Properties predicted by machine learning for known or invented materials (not first-principles results).

Compound, Space group, System, Functional, Remark, Result
Pr2CoGeO6, "P21/c, no. 14", -, ML-r²SCAN+U, -, elastic constant (C11) 276 GPa
ScTiNi6, "P4/mmm, no. 123", -, ML-r2SCAN, -, elastic constant (C12) 145 GPa
Ho2TeO6, "P321, no. 150", "O interstitial (O(i)), at the allowed chemical potentials that minimize its formation energy", ML-r²SCAN with HSE06 band edges, further charges may be stable, formation energy with Fermi level at valence band top (charge +2) 0.74 eV
Ba3Bi2O2Se4(001) slab, "P1, no. 1", from the bulk band edges, ML-r²SCAN+rVV10, -, electron affinity 3.21 eV